Cs2Na2IrO4 in C2/m | ML-r2SCAN shifted to the HSE06 gap | Abbe number: 11.8
Co7Pt24Si in Pm-3m | ML-r²SCAN | interband ε2 (2 eV): 30.4
SrHg2Pb2Se5 in Immm | ML-r2SCAN+rVV10 | net moment: 0.000 μB per atom
CsAsF6 in R-3 | ML-r²SCAN | electron Frohlich coupling: 6.7
Ca2ZrSe4 in Pbam | ML-r2SCAN+rVV10 and r2SCAN | hole polaron mass: 0.84 m_e
Zn2Ru3Hf3 in Pmmm | ML-r²SCAN | resistivity times mean free path along best axis: 14.6 ×10⁻¹⁶ Ω m²
HfIrTa in Pnma | ML-r²SCAN | Poisson ratio: 0.354
MnRu3GaAl in P3m1 | ML-r²SCAN | size of the spin polarisation at Fermi level: 0.0 %
Sc3ZrP4 in Cmmm | ML-r²SCAN | elastic constant (C11): 223 GPa
Nb3MoRu2 in Cmmm | ML-r²SCAN | least unscreened plasma energy over polarisations: 3.73 eV
Ca2MgSc3Zn4 in P-4m2 | ML-r²SCAN | longitudinal sound speed: 4.93 km/s
SrCuSi4O10 in P4/ncc | ML-r²SCAN | gap slope with pressure: 8 meV/GPa
BaAsS3 in P1 | ML-r2SCAN shifted to the HSE06 gap | onset of direct absorption at 1 per μm: 2.78 eV
RuAl(110) deposited on Mo-terminated Mo3Si(110) (A15 structure) | ML-r2SCAN+rVV10 (remark: this method failed a lab check) | work of adhesion (at most twice the metal's surface energy): 4.52 J/m²
KMgAu2Zn2 in P-3m1 | ML-r²SCAN | reflectance (dip in reflectance): 54.7 %
CuWO4 in C2/c | ML-r2SCAN+rVV10 | predicted least direct gap slope with log volume: 1.26 eV
Li2Ga2Ge3C4N12 in Pbcn | ML-r²SCAN | minimum lattice thermal conductivity: 1.42 W/(m K)
TaMn2O6 in P42nm | ML-r2SCAN+U | electron density of states mass: 3.1 m_e
Cs2Ca3ZrSnTe6O in P-1 | ML-r²SCAN | r2SCAN gap without the coupling: 1.04 eV
Cd2Si2As3P in C2, at 300 K | ML-r2SCAN+rVV10 | tunnelling percent of conductivity: 0.9
CaYB3O7 in C2221, at 300 K | ML-r²SCAN | median lifetime (heat carriers): 4.5 ps
K2GeO2S in P-1 | ML-r2SCAN + SOC | conduction spin splitting coefficient α: 0.0000 eV Å
GaCu2Si2Te2Se2S in Fmm2 | ML-r²SCAN | distance to the next conduction band: 0.63 eV
Sr2AuTe in R-3m | ML-r2SCAN+rVV10 | interband ε2 (0.5 eV): 7.9